formula; symmetry; functional; remark; top optical phonon [cm-1]
tetragonal Ag2 As1 Au1 S4; I-4; ML-DFT-r2SCAN; without LO-TO splitting; 357
Y(SeO4)F; C2/m; ML-DFT-r2SCAN; without LO-TO splitting; 970
monoclinic Ba1 Br2 O3 W1; P21; ML-DFT-r2SCAN; without LO-TO splitting; 984
orthorhombic B4 Ta1 Zr1; Immm; ML-DFT-r2SCAN; without LO-TO splitting; 799
triclinic gallium(III) fluoride; P-1; ML-DFT-r2SCAN; without LO-TO splitting; 657
orthorhombic Br5 Pr1 Tl2; Pnma; ML-r2SCAN+rVV10; without LO-TO splitting; 162
Gd3Ga2CuSn3S12; P63; ML-DFT-r2SCAN; without LO-TO splitting; 381
trigonal Ba1 Mo2 O8 Zn1; P-3m1; ML-DFT-r2SCAN; without LO-TO splitting; 966
orthorhombic As1 O7 Y3; Cmcm; ML-DFT-r2SCAN; without LO-TO splitting; 780
Ta5In3Au4F15; P4mm; ML-DFT-r2SCAN; without LO-TO splitting; 563
orthorhombic O6 Tl2 W1; Pbca; ML-r2SCANh; without LO-TO splitting; 852
Ba(OH)F; Pnma; ML-DFT-r2SCAN; without LO-TO splitting; 3701
triclinic Ac3 Ir2 O18 Pa3 Zr1; P-1; ML-DFT-r2SCAN; without LO-TO splitting; 736
rhombohedral Hg4 In4 P4 S3 Se1; R3m; ML-DFT-r2SCAN; without LO-TO splitting; 348
monoclinic Ru1 S1 Se1; P21/c; ML-r2SCAN+rVV10; without LO-TO splitting; 396
monoclinic In2 O5 Te1; P21/c; ML-DFT-r2SCAN; without LO-TO splitting; 759
tetragonal Ba1 Li2 S2; I4/mmm; ML-HSEsol; without LO-TO splitting; 416
Ca2Sn3Te4S4; P4mm; ML-r2SCANh; without LO-TO splitting; 340
triclinic Ag4 Cu2 Pt6 Se3 Te9; P-1; ML-DFT-r2SCAN; without LO-TO splitting; 208
orthorhombic distrontium iridium tetroxide; Pbam; ML-r2SCANh; without LO-TO splitting; 627
Ra6Hf3Ti2Bi5Ru3O30; R3m; ML-PBEsol+U; without LO-TO splitting; 794
monoclinic Ca1 Ga1 O5 Ta1; C2/c; ML-DFT-r2SCAN; without LO-TO splitting; 898
orthorhombic Ca2 F7 Y1; P212121; ML-DFT-r2SCAN; without LO-TO splitting; 487
orthorhombic Cu1 F1 Mn1 O5 W1; Pna21; ML-r2SCAN+U; without LO-TO splitting; 922
rhombohedral Co5 Sb8; R3; ML-DFT-r2SCAN; without LO-TO splitting; 259
monoclinic Cr3 S6 Tl2; P21/m; ML-DFT-r2SCAN; without LO-TO splitting; 362
H3C6NF5; Pcca; ML-r2SCAN+rVV10; without LO-TO splitting; 3065
monoclinic Ac1 C1 O1; C2/m; ML-DFT-r2SCAN; without LO-TO splitting; 1888
triclinic Ba1 Bi2 O14 P4; P-1; ML-DFT-r2SCAN; without LO-TO splitting; 1209
Bi2CdS4; Fd-3m; ML-r2SCAN+rVV10; without LO-TO splitting; 305
triclinic Ag1 O8 Rb1 S2; P-1; ML-DFT-r2SCAN; without LO-TO splitting; 1239
tetragonal potassium metaperiodate; I41/a; ML-DFT-r2SCAN; without LO-TO splitting; 862